Estimates, from a fitted model

ML-estimated bulk modulus [gigapascals]:
Ba0.2Hf0.8F4 | 43.1
Cu4InFe | 126
Co2Cu2H2S2O11 | 62
Sc3Si6P11 | 69
OZn3 (P63/mmc, #194) | 80
Ti3TlGe | 118
Mn0.82Cr0.18S | 62
Mg4Al6Sn2Hg3Se20 | 37.3
InNa0.6Ni0.4S3 | 39.7
Y0.2Gd0.8Ni3Si0.35 (Pm-3m) | 131
BaCoSi | 27.6
Ir0.9Rh0.1 | 339
Sc3Rh4Al4 | 140
Hf0.96Nb0.04C0.96 | 243
Sr2Ti0.3Ru0.7O4 | 137
SrAl2H8 | 28.2
OsRu3 (Im-3) | 345
ErB2Os2 | 225
NbFeRe (Im-3m, #229) | 274
Sr2HoTaO6 | 147
AsF3 | 9.1
K3Sn2Br11 | 12.3
Yb2Gd2V2Pt2O15 | 135
Ba0.75Ca0.25Te | 34.2